Estimates, from a fitted model

# ML-estimated ε_0; ML-estimated band gap [eV]
Sr₅Ta₁.₆₄Nb₂.₃₆O₁₅: 36.5 4.04
Bi0.33Y0.67VO4: 20.8 2.77
LiMg₀.₇₈Zn₀.₂₂PO₄: 7.4 7.51
Cs2FeBr2Cl2: 6.2 2.84
Nb₂Dy₂Ba₈I₆O₁₃: 13.3 3.24
NdZn₄B₃O₁₀: 9.8 3.66
CdHoO₃: 14.7 3.51
K3TaO4: 8.0 4.66
Ca6Zr3Ti2Mn8O27: 28.5 1.88
CoGdSr₃O₆: 13.6 2.32
Si2P2O: 9.3 2.50
Mn₂OSO₃: 9.1 4.54
PrTbO2.7H0.3: 23.2 4.34
ScBa₂SbS₆: 25.9 1.79
ScGaO₃: 14.6 4.93
LiMg₀.₉₇Zn₀.₀₃PO₄: 7.3 8.24
Mg₂Pr₀.₉Tm₂.₁Sb₃O₁₄: 15.7 4.42
Ta₂MgSr₃S₉: 31.0 1.71
InH5S2O8: 6.8 5.36